Estimated by a model fitted to DFT

A nearest-neighbor pair of a Zr atom occupying an Al site and Cu in place of one Al atom in α-Al2O3 was studied in estimated HSE06 (remark: shallow levels aren't counted), where its +2/+1 charge-state transition energy above the VBM equals 0.16 eV.
The first-neighbour pair formed by one Te atom in place of a host Si atom and a single Fe interstitial in Si-I was studied in ML-predicted HSE06 (remark: shallow levels aren't counted), where its +2/+1 ionization level above the VBM equals 0.56 eV.
A nearest-neighbor pair of a Co_i interstitial and a missing Ge atom in diamond-cubic Ge (Fd-3m) was studied in estimated HSE06 (remark: shallow levels aren't counted), where its -2/-3 ionization level above the VBM equals 0.61 eV.
An interstitial Li atom next to Ti occupying one Hf site in Hf0.5Zr0.5O2 in hafnia's polar orthorhombic form, with Hf and Zr in alternate (001) planes was studied in ML-estimated HSE06 (remark: shallow levels aren't counted), where its +2/+1 charge-state transition energy above the VBM equals 0.48 eV.